{"compound": "C₁₂H₁₂BN₈O₄PbRe", "space_group": "P1̄", "method": "ML-r²SCAN+rVV10", "electron effective mass [electron masses]": 12}
{"compound": "two-layer CaCl₂ slab", "method": "ML-r²SCAN+rVV10", "remark": "this method failed a lab check", "work of separation [J/m²]": 0.19}
{"compound": "Ca₂TeO₅", "space_group": "C2", "method": "ML-r2SCAN", "electron effective mass [electron masses]": 0.6}
{"compound": "Hg0.625Zn0.375Se/Cd0.375Mg0.625S0.0625Se0.9375 on GaSb(110)", "method": "ML-HSE06 + SOC", "remark": "this method failed a lab check", "hole barrier from the first layer into the second [eV]": 0.8}
{"compound": "non-crystalline Ta₀.₇₉Sc₀.₁₆Zn₀.₀₅O₂.₂₆", "method": "ML-r2SCAN", "remark": "a learned potential made the glass", "static dielectric constant": 19}
{"compound": "SrO₂(001) (I4/mmm) on a SrSb₂O₆(101̄1) (P3̄1m) substrate", "method": "ML-r²SCAN+rVV10 with HSE06 band edges", "valence offset (film less substrate) [eV]": 1.7}
{"compound": "amorphous Sn57Hf24Ni13W6 oxide", "method": "ML-r²SCAN with HSE06's shift", "remark": "a learned potential made the glass; this method failed a lab check", "estimated Tauc gap [eV]": 3.4}
{"compound": "Li₂MgSiSe₄", "space_group": "I4̄", "method": "ML-r2SCAN", "formation energy [eV per atom]": -1.1}
{"compound": "non-crystalline S₀.₄₇Si₀.₃₅Ge₀.₁₈", "method": "an ML model of a learned potential", "density [g/cm³]": 2.3}
{"compound": "non-crystalline Al₀.₈₇P₀.₀₈Ge₀.₀₅O₁.₆", "method": "ML-r2SCAN", "remark": "a learned potential made the glass", "static dielectric constant": 8}
{"compound": "non-crystalline silicon lanthanum oxynitride (La/(Si+La) = 0.03, N/(N+O) = 0.27)", "method": "ML-r²SCAN+rVV10", "remark": "a learned potential made the glass", "Young's modulus [GPa]": 109}
{"compound": "Ca3Co6RuB2", "space_group": "R-3m", "method": "ML-r2SCAN", "formation energy [eV per atom]": 0.0}
{"compound": "MnFe₇Ni₈Ge₈", "space_group": "F4̄3m", "method": "ML-r2SCAN", "phonon-limited resistivity at 300 K [μΩ cm]": 22}
{"compound": "Y₃Si₂N", "space_group": "P4/mbm", "method": "ML-r2SCAN", "shear modulus [GPa]": 59}
{"compound": "Sb(110) surface", "space_group": "Fd3̄m", "method": "ML-r²SCAN+rVV10", "work function [eV]": 4.5}
{"compound": "BaSrTe₂Pt₂O₁₂", "space_group": "P2₁/m", "method": "ML-r2SCAN", "estimated band gap [eV]": 2.3}
{"compound": "TiTa₂C₃", "space_group": "P3̄m1", "method": "ML-r2SCAN", "bulk modulus [GPa]": 314}
{"compound": "K₂Fe₂O(VO₄)₂", "space_group": "Pnma", "method": "ML-HSE06", "estimated band gap [eV]": 3.6}
{"compound": "amorphous Sc₂Ti₂O₇/AlGaAs₂ gate stack", "method": "ML-r²SCAN with hybrid band edges", "remark": "a learned potential made the glass; this method failed a lab check", "electron barrier [eV]": 0.3}
{"compound": "AgIn₅Hf₂(ScO₃)₈", "space_group": "Imm2", "method": "ML-r2SCAN", "electronic permittivity by r2SCAN": 4.3}
{"compound": "non-crystalline B₀.₈₅Ga₀.₁₅Ox", "method": "ML-r2SCAN", "remark": "a learned potential made the glass", "static dielectric constant": 4.3}
{"compound": "SrY₆Ti₁₂TcO₃₆", "space_group": "C2/c", "method": "ML-r2SCAN", "mean linear thermal expansion at 300 K [ppm/K]": 8}
{"compound": "Cu₂ZnSiTe₄", "space_group": "I4̄2m", "system": "C at the Te position", "method": "ML-r²SCAN+rVV10 with HSE06 band edges", "remark": "further charges may be stable", "transition level above valence band (0/-1) [eV]": 0.1}
{"compound": "β-Ga₂O₃/β-Al₀.₂₅In₀.₅Ga₁.₂₅O₃ heterostructure (substrate: β-Al₀.₂₅Ga₁.₇₅O₃(010))", "method": "an ML model of a dielectric-dependent hybrid + SOC", "remark": "this method failed a lab check", "hole barrier from the first layer into the second [eV]": -0.2}
{"compound": "β-(InₓGa₁₋ₓ)₂O₃ (x = 0.25)/β-(AlₓGa₁₋ₓ)₂O₃ (x = 0.375) heterostructure (substrate: β-Al₀.₅In₀.₂₅Ga₁.₂₅O₃(010))", "method": "an ML model of a dielectric-dependent hybrid + SOC", "remark": "this method failed a lab check", "hole barrier from the first layer into the second [eV]": 0.0}
{"compound": "amorphous P61Si23Al16 oxide", "method": "ML-r2SCAN", "remark": "a learned potential made the glass", "static dielectric constant": 4.4}
{"compound": "Ca2SnO4", "space_group": "Pbam", "system": "(111) surface", "method": "an ML model of the study of adsorption in HSE06+D4 (starting from r²SCAN's structures)", "adsorption energy of H by HSE06+D4 [eV]": -0.2}
{"compound": "Ba₂Zn₃In", "space_group": "Fmmm", "method": "ML-r2SCAN", "formation energy [eV per atom]": -0.3}
{"compound": "β-Al0.75In0.25GaO3/β-Al1.5In0.25Ga0.25O3 on β-Ga2O3(001)", "method": "an ML model of a dielectric-dependent hybrid + SOC", "remark": "this method failed a lab check", "hole barrier from the first layer into the second [eV]": 0.3}
{"compound": "YTiOF₅(100) surface", "space_group": "I4mm", "system": "from the bulk band edges", "method": "ML-r2SCAN", "ionization energy [eV]": 9.2}
{"compound": "CsAlSe₂", "space_group": "I4̄2d", "system": "Se vacancy, at the chemical potential limit most favorable to the defect", "method": "ML-r²SCAN with HSE06 band edges", "remark": "further charges may be stable", "formation energy with Fermi level in mid gap [eV]": 1.3}
{"compound": "MgBe2N2", "space_group": "I4/mmm", "method": "ML-r²SCANh", "electronic permittivity": 4.3}